Estimates, from a fitted model

Columns: ML-estimated E_g [eV]; ML-estimated highest phonon frequency [cm⁻¹]; ML-estimated thermal conductivity [W m⁻¹ K⁻¹]; ML-estimated formation enthalpy [eV/atom]
ZnSTeO6: 4.43 1158 1.3 -1.47
SnAs2GeS6: 2.02 424 1.4 -0.33
Li0.05Na0.95BO2: 5.78 1563 2.2 -2.52
Li2CuV0.6P1.4O7: 2.70 1215 2.7 -2.33
Sm2SeI2O11: 4.18 879 1.1 -1.73
NaMo0.1FeW1.9O8: 2.22 966 2.5 -2.09
InH5BOF4: 6.13 2827 1.1 -1.55
Al0.11In0.89P: 1.63 387 13 -0.39
CdAsGa0.8In0.2S (R3m): 1.55 325 4.3 -0.57
RbPr(CO3)2: 5.72 1475 1.3 -2.38
CdGe0.9Si0.1AsP: 1.35 415 3.3 -0.16
Be0.32Mg0.68O: 8.04 776 18 -3.11
Ca2GeO3F2: 6.06 817 3.0 -3.24
PrFeS3: 0.69 358 1.5 -1.51
Zn0.98Ga0.02S: 3.61 321 14 -1.05
Cs2ZrBr2Cl4: 4.05 316 0.56 -2.20